These calculated values have been blurred a little, so none is exact.

Q: What is the approximate DFT-HSE06 partition energy in Si0.5Ge0.5 relative to Ge for H as an interstitial at the interface of Si0.5Ge0.5 on Ge(001) (1.55×10¹⁴ per cm²) (remark: the alloy is an ordered stand-in)? A: -0.18 eV.
Entry for substitutional Sn on the Al, Ga or In site at the In0.5Al0.5As/In0.5Ga0.5As(001) heterointerface (1.44×10¹⁴ atoms/cm²): approximate DFT-r2SCAN energy of the Al-site substitutional defect in the first atomic layer on the In0.5Al0.5As side, relative to the primary interface site = 0.0 eV.
Approximate r²SCAN+rVV10 predicts the interfacial work of separation for CaCN2(01-12) (R-3m)/SiC2N4(110) (Pn-3m) to be 0.51 J/m^2.
System: diffusion of the C_{O}-Va_{O} complex in α-quartz germania (P3121, doubly negative); functional: approximate DFT-r2SCAN; 3D migration energy E_m (upper bound): 3.54 eV.
Approximate DFT-r2SCAN double donor level (+1/+2) above E_v for an yttrium–calcium defect pair (Y_{Al}–Ca_{Al}) in corundum (aluminum oxide): -0.77 eV.
Applied to a carbon–silicon defect pair (C_{i}–Si_{C}) in carbon (Fd-3m), approximate DFT-HSE06 gives the metastable acceptor level (-1/0) below E_c as about 0.8 eV.
Going by approximate r²SCAN+rVV10 with HSE06 band edges, the barrier height for holes going from MoTe2 to BiTeBr for BiTeBr on MoTe2 (remark: unreliable, as it has next to no gap; this method failed a lab check: barrier for holes) should be 1.20 eV.
This section concerns the Cl interstitial at the interface between Si0.5Ge0.5 and the Si(111) substrate (0.65×10¹⁴ atoms/cm²) (remark: the alloy is an ordered stand-in), whose segregation energy from bulk Si0.5Ge0.5 in approximate DFT-r2SCAN is about 0.0 eV.
Modelling Zn in place of Ge or Si at the interface of Si0.5Ge0.5 on Si(110) (1.19×10¹⁴ per cm²) (remark: the alloy is an ordered stand-in) with approximate DFT-HSE06, one finds that the partition energy in Si0.5Ge0.5 relative to Si is -0.66 eV.
